ZnH2Co2O7 (C2/c) | ML-HSE06 | electronic permittivity: 4.97
In0.125Al0.25Ga0.625Sb/Hg0.3125Mg0.6875S0.625Te0.375 heterostructure on a (110) InP substrate | ML-HSE06 + spin-orbit coupling (remark: this method failed a lab check) | electron barrier from the first layer into the second: -0.37 eV
Au5Ba2Sb3 (Ibam) | ML-r²SCAN+rVV10 | predicted band gap: 0.00 eV
Pb2PO8Se2F (P2_1) | ML-r2SCAN | hole mass: 4.0 m_e